Estimates for ideal, clean interfaces

Nb3S4(10-10) covered by MgAu(100) was studied in estimated r2SCAN+rVV10, where its work of separation equals 1.69 J/m².
P63/mmc Zn(0001) on Fm-3m NaH(100) was studied in estimated r2SCAN+rVV10 (remark: this method failed a lab check: work of separation), where its work of separation equals 0.53 J/m².